Predictions of a model fitted to DFT for materials that may not exist (not simulated directly)

Calculations on an InxGa1−xAs (x = 0.75)/ZnxCd1−xTe (x = 0.5625) heterostructure, pseudomorphic on InP(001) with ML-HSE06 + SOC (remark: this method failed a lab check) yield a CBM of Zn0.5625Cd0.4375Te relative to In0.75Ga0.25As of 1.2 eV.
With ML-HSE06 + SOC, we obtain for an AlAs1−xPx (x = 0.125)/Al0.6875Ga0.3125As0.125P0.875 heterostructure, pseudomorphic on GaAs(001) (remark: this method failed a lab check) a CBM of Al0.6875Ga0.3125As0.125P0.875 relative to AlAs0.875P0.125 of -0.2 eV.